## Sr3TaZnTeO4 (space group P1)
ML-DFT (r2SCAN) results
average linear thermal expansion coefficient at room temperature: 12 ×10⁻⁶ K⁻¹

## NiMn3Mg5Cs2O10 (space group #139)
ML-hybrid DFT (HSE06) results
optical permittivity ε_opt: 3.6

## AsTeCl(11-20) (space group #160)
ML-r2SCAN+rVV10 results
ionisation energy: 5.7 eV

## amorphous As6Te82Se12
ML-r2SCAN+rVV10 results
remark: a learned potential made the glass
formation energy relative to the pure elements: 0.1 eV atom⁻¹

## amorphous K0.44Zr0.21Ga0.18Al0.17O1.17
ML-r2SCAN+rVV10 results
remark: a learned potential made the glass
E: 54 GPa

## Zr(0001) on PtCoO2(01−12)
ML-r2SCAN+rVV10 results
remark: this method failed a lab check
interfacial work of separation: 4.8 J m⁻²

## BaHf2O5 (space group C2), Ba migration by the vacancy mechanism, charge: 2, path: the easiest
ML-r2SCAN on a learned potential's paths results
diffusion energy barrier: 2.7 eV

## P63/mmc Ti2AlC(0001) on Immm Sr2PdO3(001)
ML-r2SCAN+rVV10 results
remark: this method failed a lab check
interfacial work of separation: 2.7 J m⁻²

## amorphous Fe87B7Hf6
ML-DFT (r2SCAN) results
remark: a learned potential made the glass
density: 8.3 g/cm3

## Zn26SnPbS29 (space group F-43m)
ML-DFT (r2SCAN) results
rigidity modulus: 29 GPa

## C8H6N3NaO2 (space group #15), V_{O}⁰ defect, under oxygen-rich conditions
ML-r2SCAN+U results
energy of formation: 3.1 eV

## Al2Gd12SrPo13S12 (space group #119)
ML-r2SCAN+rVV10 results
incompressibility: 52 GPa

## AlAsSe (space group #62), V_{Se}⁰ defect, under selenium-rich conditions
ML-r2SCAN+rVV10 results
energy of formation: 3.3 eV

## KAu3Pb6 (space group P21/m), (001) surface
ML-DFT (r2SCAN) results
surface energy σ: 0.3 J m⁻²

## NaBe2Al4O3F11 (space group Pmm2)
ML-DFT (r2SCAN) results
electron band mass: 0.6 m_0

## AlCsPo2 (space group #15), V_{Al}⁰ defect, under aluminum-rich conditions
ML-r2SCAN+rVV10 results
energy of formation: 2.8 eV

## AlGa3P4 (space group #215), O_{P} defect
ML-r2SCAN with HSE06 band edges results
remark: further charges may be stable
E(+/0) - E_VBM: 1.3 eV

## amorphous Ge57As14Sb6Te23
ML-r2SCAN+rVV10 results
remark: a learned potential made the glass
formation energy relative to the pure elements: 0.1 eV atom⁻¹

## NbAg2KSe4 (space group #40), Ag_{K} defect
ML-r2SCAN+rVV10 with HSE06 band edges results
remark: further charges may be stable
acceptor ionization energy (0/−): 2.1 eV

## CuRuY2 (space group #225)
ML-DFT (r2SCAN) results
Drude plasma frequency: 5.2 eV

## c-BN(001) with a CoSi2 overlayer
ML-DFT (r2SCAN) results
interfacial energy per unit area (γ_int): 3.7 J m⁻²

## ZnSe(001) with a Ti3Rh5 overlayer
ML-r2SCAN with HSE06 band edges results
remark: this method failed a lab check
n-type barrier height: 1.2 eV

## Cu(111) on Ti-ended Ti5Si3(10−11) (Mn5Si3 structure)
ML-r2SCAN+rVV10 results
remark: this method failed a lab check
interfacial work of separation: 3.3 J m⁻²

## amorphous Bi0.77Nb0.17La0.06O1.67
ML-DFT (r2SCAN) results
remark: a learned potential made the glass
zero-frequency dielectric constant: 28